At the ML-r2SCAN level, the neutral v_{N} defect in CeHfO2N [Pna21] (N-rich) shows a formation energy E_f of 4.64 eV.
At the ML-r2SCAN level, amorphous SiO2/HfO2 with a mixed-oxide dipole layer (75% Th, 25% Ce) (remark: a learned potential made the glass; this method failed a lab check; the HfO2 is largely crystalline) shows a threshold voltage shift ΔV_th of -0.440 V.
At the ML-r2SCAN level, the neutral v_{Te} defect in Ba4SnTe2 [I-42d] (Te-rich) shows a formation energy E_f of 4.53 eV.
According to ML-r2SCAN, the (001) surface of Li4Sr2CaPb2N6 [Cm] has a surface energy σ of 0.78 J/m^2.
At the ML-r2SCAN level, the (0001) FePdGe surface [P-62m] shows a surface energy σ of 1.32 J/m^2.
At the ML-r²SCAN+rVV10 level, a bcc Na(110)/spinel ZnCr2O4(100) junction (remark: this method failed a lab check) shows an interfacial work of separation of 1.86 J/m^2.
At the ML-HSE06 + SOC level, the MgTe0.625S0.375/In0.125Al0.75Ga0.125As0.0625P0.0625Sb0.875 heterojunction (substrate: InP(001)) (remark: this method failed a lab check) shows a barrier height for holes going from the first layer to the second layer of -1.37 eV.
At the ML-r²SCAN+rVV10 level, Co and Ni on each other's sites in NiCo8S8 [Fm-3m] (charge: 0) shows an energy required to interchange two atoms on nearby lattice sites of 0.51 eV.
At the ML-HSE06 level, Ag3Sc(VO4)2 [C2/m] shows an ion-clamped dielectric constant of 4.44.
According to ML-r2SCAN, the (010) ScMgAg surface [Pnma] has a surface energy σ of 1.18 J/m^2.
According to ML-r²SCAN+rVV10 with HSE06 band edges, cubic AlP(100) on a cubic SiC2N4(110) substrate has a barrier height for holes going from the film to the substrate of 1.28 eV.
At the ML-r2SCAN level, CsEuSn5PdAu [Cmmm] shows a K_0 of 41.5 GPa.
At the ML-r²SCAN with hybrid band edges level, the a-Ho0.8Zr0.2O1.37N0.15/GaN heterojunction (remark: a learned potential made the glass; this method failed a lab check; 4f levels left out) shows a barrier height for electrons going from the semiconductor to the insulator of 1.37 eV.
According to ML-r2SCAN, MnLaN2 [P4/nmm] has an estimated band gap of 0.00 eV.
According to ML-HSE06 + SOC, the In0.0625Ga0.9375As0.625P0.375/In0.0625Al0.5625Ga0.375As0.375Sb0.625 heterojunction (substrate: InAs0.4375P0.5625(110)) (remark: this method failed a lab check) has a barrier height for holes going from the first layer to the second layer of -0.12 eV.
According to ML-r²SCAN+rVV10 with HSE06 band edges, CuAu(101) on LiF(001) (rock salt structure) has a Schottky barrier Φ_n of 6.50 eV.
According to ML-r²SCAN and r²SCAN+rVV10, RbPrS4 [P4/nbm] has an ε_s of 9.2.
According to ML-r²SCAN+rVV10, GeOSe [P21/c] (remark: without LO-TO splitting) has an ω_max(Γ) of 864 cm⁻¹.
At the ML-r2SCAN level, TaPt3 deposited on SiGe(100) shows a γ_int of 0.37 J/m^2.
According to ML-HSE06 + SOC, the Ge0.03125Si0.96875/Ge0.25Si0.75 heterojunction (substrate: Si0.25Ge0.75(001)) (remark: this method failed a lab check) has a barrier height for holes going from the first layer to the second layer of -0.10 eV.
At the ML-r2SCAN level, K2Mn2CuHgHS5 [P63mc] shows an electronic contribution to the dielectric constant from r2SCAN of 5.65.
At the ML-r2SCAN level, the (113) surface of Fe2HfSi2 [P-4c2] shows a surface energy σ of 1.97 J/m^2.
According to ML-r2SCAN, Y2Ga3Al2 [Cmcm] has a plasma energy of 3.40 eV.
At the ML-r2SCAN level, amorphous Se47Sb34Ge15In4 (remark: a learned potential made the glass) shows an ε(0) of 26.4.